At the ML-r2SCAN+U level, TiMn3NbO8 (P-1) shows an electron effective mass m* of 2.6 mₑ.
According to ML-HSE06, a K_Ba center in BaSc2Te4 (Pnma, No. 62) (remark: further charges may be stable) has a trap level Et − Ev (-1/0) of 0.0 eV.
According to ML-r²SCAN, the BaTa2V2O11(10-14) surface (R-3m, No. 166) (from the bulk band edges) has an ionization energy of 8.2 eV.
According to ML-r2SCAN+rVV10 with HSE06 band edges, a bcc tungsten(110)/trigonal tin diselenide (0001) Schottky contact (remark: this method failed a lab check) has an n-type barrier height of 0.3 eV.
According to ML-r²SCAN, IrSn2/6H-SiC(000-1) has an interfacial energy per unit area (γ_int) of 1.5 J/m².
According to an ML model of a dielectric-dependent hybrid + SOC, β-AlIn0.5Ga0.5O3/β-Al1.5In0.5O3 on β-Al0.75Ga1.25O3(010) (remark: this method failed a lab check) has a conduction band discontinuity ΔEc (positive if higher in β-Al1.5In0.5O3) of 0.8 eV.
According to ML-r²SCAN, ErPt2Mg2 (I4/mmm, No. 139) has a plasma frequency ωp of 5.4 eV.
According to ML-HSE06, the (010) surface of C3H6CdO6 (C2/c) (from the bulk band edges) has an ionization energy of 7.9 eV.
At the ML-r2SCAN+rVV10 level, the (10-11) surface of YPtBi (P-6m2) shows a γ_surf of 1.1 J/m².
According to ML-r²SCAN, the Ca–Sn antisite pair in Ca3Sn2O7 (I4/mmm, No. 139) (charge: 0) has a formation energy of a pair of neighbouring anti-site defects of 2.6 eV.
At the ML-r2SCAN+rVV10 level, F-43m SiC(110) on P63/mmc V2AlC(0001), fit 2 (remark: this method failed a lab check) shows a work of separation of 5.1 J/m².
According to ML-r2SCAN+U on a learned potential's paths, migration of the O vacancy in Fe2CoSbO6 (C2/m, No. 12) (ion charge: -2, path: the easiest) has a migration barrier of 0.9 eV.
At the ML-r2SCAN+rVV10 with HSE06 band edges level, cubic germanium telluride (110)/orthorhombic Na2PtO2(001) shows a valence band discontinuity ΔEv (positive if higher in GeTe) of 0.5 eV.
At the ML-r2SCAN with HSE06 band edges level, Ti2Ga3/O-terminated diamond(110) (remark: this method failed a lab check) shows an n-type barrier height of 3.2 eV.
At the ML-r2SCAN+rVV10 level, BaRa2H15C21N3O15 (R3) shows an electron effective mass m* of 9 mₑ.
According to ML-HSE06, Sr3Bi3BO9 (I41/amd) (remark: without LO-TO splitting) has a highest Γ-point phonon frequency of 1262 cm-1.
According to an ML model of the study of adsorption in HSE06+D4 (starting from r2SCAN's structures), the KPu(SO4)2(100) surface (P-1, No. 2) has a HSE06-D4 Ead of H of 0.3 eV.
According to ML-r2SCAN+rVV10, RuAl(110) on ThO2(110) (fluorite structure) (remark: this method failed a lab check) has a work of separation of 1.3 J/m².
According to ML-r2SCAN+rVV10, Cd2In6Te6AuSe4 (P2/m, No. 10) has a predicted bandgap of 0.0 eV.
At the ML-r²SCAN level, F in Ni at 500 K shows a segregation free energy at grain boundaries (ΔF_seg) of -1.5 eV.
According to ML-r²SCAN, a-Ta0.63Si0.31Ti0.06O2.315 (remark: a learned potential made the glass) has a total dielectric constant (electronic + ionic) of 12.
According to ML-r²SCAN, amorphous Si60Al38Y2 oxide (remark: a learned potential made the glass) has a formation energy per atom (ΔEf) of -3.0 eV per atom.
At the ML-r²SCAN level, Mg3GeC (Pm-3m) shows a plasma frequency ωp of 4.9 eV.
At the ML-HSE06 + SOC level, the interface of germanium with In0.25Al0.75As (substrate: Si0.21875Ge0.78125(001)) (remark: this method failed a lab check) shows a valence band discontinuity ΔEv (positive if higher in Ge) of 0.9 eV.